Learned estimates of DFT results for real and hypothetical materials (not calculations):

formula, symmetry, system, method, remark, result
rhombohedral KHf3Tl2Cu3Se9, "R-3, #148", "copper antisite on the potassium site (CuK), under the most favorable growth conditions for the defect", ML-r2SCAN+rVV10 with HSE06 band edges, further charges may be stable, formation energy with Fermi level in mid gap 0.89 eV
tetragonal Cs2Sr3MnSeS5, "I-42m, #121", (101) facet, ML-DFT (r2SCAN), -, surface energy 0.38 J/m2
two-layer PbBi2Te2S2 slab, -, -, ML-r2SCAN+rVV10, this method failed a lab check, work of separation 0.291 J/m²
amorphous As42Sb21Se25Te12, -, -, ML-hybrid DFT (HSE06), a learned potential made the glass, estimated gap without tail states 1.57 eV